Estimates for ideal, clean interfaces

surrogate r²SCAN+rVV10 predicts that the Nb₃B₂(110)/TiSb₂(110) interface has an interface separation energy of 3 J/m^2. surrogate r²SCAN+rVV10 predicts that the orthorhombic BiVO₄(010)/trigonal La₂O₃(011̄1) interface has an interface separation energy of 1.08 J/m^2. surrogate r²SCAN+rVV10 gives I4/mmm TiH2(112) on Immm Ti3B4(001) an interface separation energy of 3.46 J/m^2. surrogate r²SCAN+rVV10 predicts that the fcc Co(111)/SrWO₄(001) interface (remark: this method failed a lab check: work of separation) has an interface separation energy of 0.88 J/m^2. surrogate r²SCAN+rVV10 predicts that the hexagonal Co(101̄0)/Mo₅Si₃(100) interface has an interface separation energy of 4.22 J/m^2. surrogate r²SCAN+rVV10 predicts that the TmAu(111)/YPt₃(110) interface has an interface separation energy of 4.2 J/m^2. surrogate r²SCAN+rVV10 predicts that the Sb₂Te(0001)/Nb₂GaC(0001) interface has an interface separation energy of 2.09 J/m^2. surrogate r²SCAN+rVV10 predicts that the V₈N(100)/Tc(0001) interface has an interface separation energy of 5.66 J/m^2. surrogate r²SCAN+rVV10 predicts that the PdGe(011)/Fe(110) interface has an interface separation energy of 2.89 J/m^2. surrogate r²SCAN+rVV10 predicts that the Mo₅Ge₃(101)/SrAg₅(101̄0) interface has an interface separation energy of 2.07 J/m^2. surrogate r²SCAN+rVV10 gives Pm-3m Ti3AlC(100) on Pna21 BiInO3(110) (remark: this method failed a lab check: work of separation) an interface separation energy of 2.64 J/m^2. surrogate r²SCAN+rVV10 gives the Os(0001)/Ca₃PN(100) interface (remark: this method failed a lab check: work of separation) an interface separation energy of 1.9 J/m^2. surrogate r²SCAN+rVV10 gives the Ti₂AlC(0001)/B₁₃C₂(0001) interface an interface separation energy of 4.66 J/m^2. surrogate r²SCAN+rVV10 predicts that Pnma NiGe(001) on P63/mmc Pt2Si3(0001) has an interface separation energy of 2.27 J/m^2. surrogate r²SCAN+rVV10 gives the Mo₂N(101)/SnSe₂(0001) interface (remark: this method failed a lab check: work of separation) an interface separation energy of 3.08 J/m^2. surrogate r²SCAN+rVV10 gives the Pr₂O₂S(0001)/MgGeP₂(100) interface an interface separation energy of 0.66 J/m^2.